Estimated by a model fitted to DFT

SiC (F-43m), S_C-V_C pair with charge +1, 3C | ML-predicted HSE06 | activation energy for migration: 4.77 eV
Al2O3 (C2/m), P atom at an interstitial site, q = +1, θ-phase | ML-estimated r2SCAN | migration barrier: 0.54 eV